Values estimated by a neural network for known or invented materials

We ran an ML model of a learned potential on non-crystalline Se-Si-S (20 at.% Si and 14 at.% S, balance Se) and found that its density is 3.17 g/cm³.

When non-crystalline SiLaYON (24.1 at.% Si, 9.3 at.% La, 2.5 at.% Y, 60.2 at.% O and 3.8 at.% N) is calculated with an ML model of a learned potential, the density is 3.68 g/cm³.

When non-crystalline Se-S-Si-Ga (21 at.% S, 19 at.% Si and 8 at.% Ga, balance Se) is calculated with an ML model of a learned potential, the density is 3.14 g/cm³.

When non-crystalline aluminum tantalum silicon titanium oxide (Al0.51Ta0.26Si0.15Ti0.08O1.875) is calculated with an ML model of a learned potential, the density is 4.24 g/cm³.

When amorphous As20Ga19S61 is calculated with an ML model of a learned potential, the density is 3.11 g/cm³.

We ran an ML model of a learned potential on non-crystalline magnesium silicon tantalum oxide (Mg0.54Si0.35Ta0.11O1.515) and found that its density is 3.56 g/cm³.

We ran an ML model of a learned potential on non-crystalline silicon tantalum magnesium titanium oxide (Si0.52Ta0.32Mg0.13Ti0.03O2.03) and found that its density is 4.04 g/cm³.

When non-crystalline Ga-Se-Al-S-As (24 at.% Se, 19 at.% Al, 13 at.% S and 8 at.% As, balance Ga) is calculated with an ML model of a learned potential, the density is 4.03 g/cm³.

When amorphous Mg51Te49 oxynitride with 23% N is calculated with an ML model of a learned potential, the density is 4.27 g/cm³.

We ran an ML model of a learned potential on non-crystalline Se-Ge-Al (14 at.% Ge and 13 at.% Al, balance Se) and found that its density is 3.91 g/cm³.

When amorphous Sb57Ta43 oxynitride with 34% N is calculated with an ML model of a learned potential, the density is 6.09 g/cm³.

When non-crystalline S-Ga-Te-Si-Se (29 at.% Ga, 25 at.% Te, 12 at.% Si and 2 at.% Se, balance S) is calculated with an ML model of a learned potential, the density is 3.76 g/cm³.

We ran an ML model of a learned potential on non-crystalline aluminum silicon oxide (Al0.58Si0.42O1.71) and found that its density is 2.56 g/cm³.

When non-crystalline SiMgON (27.8 at.% Si, 9.8 at.% Mg, 56.9 at.% O and 5.6 at.% N) is calculated with an ML model of a learned potential, the density is 2.47 g/cm³.

We ran an ML model of a learned potential on amorphous As65Mg27Y8 oxide and found that its density is 3.71 g/cm³.

We ran an ML model of a learned potential on amorphous Si88Sc12 oxynitride with 33% N and found that its density is 2.68 g/cm³.